Values estimated by a neural network for known or invented materials.

Calculations on MoMn5Co6 [Immm, orthorhombic] with ML-r2SCAN yield a ΔE_f of -0.08 eV/atom.
With ML-r2SCAN, we obtain for InVN2 [P63/mmc, hexagonal] a ρ(300 K) of 53 μΩ cm.
Calculations on interstitial H in Ba4SbAsO [I4mm] with an ML model of the study of a defect (r2SCAN, against HSE06's band edges) (remark: further charges may be stable) yield an E_f(defect) at E_F = (E_V + E_C)/2 for the most favorable chemical potentials of 0.78 eV.
Calculations on ScNi on 4H-SiC(000-1) with ML-r2SCAN with HSE06 band edges (remark: this method failed a lab check) yield a barrier height Φ_Bn of 1.35 eV.
Calculations on CaHo2S4 [Pnma] with ML-r2SCAN yield an electron band mass of 0.53 m_e.
Calculations on MnFeCoSi [P2/m, monoclinic] with ML-r2SCAN yield a bare plasma frequency ω_pl of 2.99 eV.
Calculations on GeIrS4 [C2/m, monoclinic] with ML-r2SCAN+rVV10 yield a bare plasma frequency ω_pl of 2.41 eV.
With ML-PBEsol, we obtain for a Li7SnBi(11-20) slab [P3m1, trigonal] a surface energy of 0.58 J m⁻².